Surrogate-model predictions

Formula; Functional; Remark; Work of separation [J/m²]
F4̄3m GaSb(111)A/P6₃/mmc SrAgP(0001) interface; ML-estimated r2SCAN+rVV10; -; 1.43
I4/mmm MoSi₂(101)/P6₃/mmc BN(0001) interface; ML-estimated r2SCAN+rVV10; this method failed a lab check: work of separation; 0.42
Pm3̄m Mg₃NF₃(100)/F4̄3m GaSb(100) interface; ML-estimated r2SCAN+rVV10; -; 1.03
Pa3̄ MgSe₂(100)/Fm3̄m KBr(100) interface; ML-estimated r2SCAN+rVV10; -; 0.35
P6₃/mmc Ta₂GaC(0001)/Cmcm YSi(111) interface; ML-estimated r2SCAN+rVV10; -; 3.4
P63/mmc C(0001) on Fm-3m Pt(111); ML-estimated r2SCAN+rVV10; -; 0.66
Ni(001)/Li₃PO₄(010); ML-estimated r2SCAN+rVV10; this method failed a lab check: a work of adhesion's change between two substrates; 0.91
La(001)/Ta-terminated tungsten carbide-structured TaN(101̄2); ML-estimated r2SCAN+rVV10; this method has passed no lab check, and failed one on pairs that react; 2.71
Pm3̄m BaNbO₃(100)/Pm3̄m ScPt(111) interface; ML-estimated r2SCAN+rVV10; -; 2.31
I4/mcm Cr₅B₃(112)/P6₃/mmc GaSe(0001) interface; ML-estimated r2SCAN+rVV10; this method failed a lab check: work of separation; 1.53
Fm3̄m Ag(110)/P6/mmm TiB₂(101̄1) interface; ML-estimated r2SCAN+rVV10; -; 2.18
I4/mmm ZrAl₃(001)/Pnma Ru₄Si₃(001) interface; ML-estimated r2SCAN+rVV10; -; 3.68
P63/mmc Sr(0001) on Cmcm ZrSi2(021); ML-estimated r2SCAN+rVV10; -; 1.95
Fm3̄m Cu(100)/P4/mmm CoPt(001) interface; ML-estimated r2SCAN+rVV10; -; 3.58
C2/m CuAl(112̄)/Pnma IrSi(101) interface; ML-estimated r2SCAN+rVV10; -; 3.08
P63/mmc NbSe2(0001) on P213 PtAl(111); ML-estimated r2SCAN+rVV10; -; 1.4
F4̄3m GaN(110)/R3̄m CdCN₂(011̄2) interface; ML-estimated r2SCAN+rVV10; -; 0.89
Cmcm ZrSi(111)/P6₃/mmc Zr₂InN(0001) interface; ML-estimated r2SCAN+rVV10; -; 3.31
Cmcm ScSi(001)/R32 Ni₃S₂(101̄1) interface; ML-estimated r2SCAN+rVV10; -; 2.14
C2/m Ni₃Sn₄(001)/I4̄ Cu₂ZnGeTe₄(001) interface; ML-estimated r2SCAN+rVV10; this method failed a lab check: work of separation; 1.37
Fddd TiGe₂(111)/Cmcm CrB(111) interface; ML-estimated r2SCAN+rVV10; -; 2.73
Ccce AuSn₄(010)/P4̄m2 HgCdTe₂(001) [zincblende (100)] interface; ML-estimated r2SCAN+rVV10; this method failed a lab check: work of separation; 0.41
Pm-3m BaSnO3(100) on P42/mnm GeO2(110); ML-estimated r2SCAN+rVV10; -; 1.21
Pnma ZrGe(010) on Fd-3m Ca2Ta2O7(110); ML-estimated r2SCAN+rVV10; this method failed a lab check: work of separation; 1.09